Values estimated by a neural network for known or invented materials (not first-principles results):

We ran ML-PBEsol on Mg6Sc2TaNb3C8 (space group P-3m1) and found that its resistivity ρ at 300 K is 24 micro-ohm cm.
When YScHg2Ge2O9 (space group C2/c) (T = 300 K) is calculated with ML-r²SCAN, the isotopically pure lattice thermal conductivity is 2.2 W/(m·K).
When a film of dinickel silicide (001) [Pnma] on zinc oxide (0001)A [P6_3mc] is calculated with ML-r²SCAN+rVV10 with HSE06 band edges (remark: this method failed a lab check), the Schottky barrier height for electrons is 0.1 eV.
When the nickel disilicide (110)–1L-GaS interface is calculated with ML-r²SCAN+rVV10, the ideal work of separation (unrelaxed) is 0.3 J/m².
When AlVO4 (space group C222) is calculated with ML-HSE06, the electronic contribution to the dielectric constant is 2.5.
When zirconium trialuminide deposited on zinc oxide (000-1) is calculated with ML-r²SCAN with HSE06 band edges (remark: this method failed a lab check), the Schottky barrier height for electrons is -0.1 eV.
When Ga6Sb6Te37S51 glass (at.%) is calculated with an ML model of a learned potential, the ρ is 4.3 g/cm³.
We ran ML-r²SCAN+rVV10 with HSE06 band edges on strontium tungstate (101) [I4_1/a] with a K3OI(100) [Pm-3m] overlayer and found that its valence-band edge of K3OI above that of SrWO4 is 2.9 eV.
When Si12H10NO3 (space group R3) is calculated with ML-r²SCAN+rVV10, the electron effective mass m* is 1.8 m₀.
We ran ML-r²SCAN on Ca4La3Y2In7O22 (space group P31m) and found that its effective mass of a hole (m*h) is 3 m₀.
When ZrGa4Ge4Se3 (space group C2/m) is calculated with ML-r²SCAN, the estimated band gap Eg is 0.1 eV.
When Zn7In8Rh2 (space group R-3m) is calculated with ML-r²SCAN, the estimated band gap Eg is 0.0 eV.